Estimated by a model fitted to DFT

formula  space group  system  functional  migration barrier [eV]
SiC  F-43m  Mn migration by the vacancy mechanism, 3C, on C's site, paired with a vacancy of C, charge +1  estimated HSE06  5.74
cadmium(II) telluride  -  interstitial Zr diffusion, q = +3  ML-predicted r²SCAN  1.39
tetragonal zirconium(IV) oxide  -  interstitial Ni diffusion, q = 0  ML-predicted HSE06  1.01
zircon-type hafnium(IV) silicate  -  interstitial N diffusion, q = +1  ML-estimated HSE06  2.02
monoclinic hafnium(IV) oxide  -  interstitial Pd diffusion, q = +2  estimated r²SCAN  3.73
bixbyite scandium sesquioxide  -  interstitial Ta diffusion, q = +1  ML-r²SCAN  2.18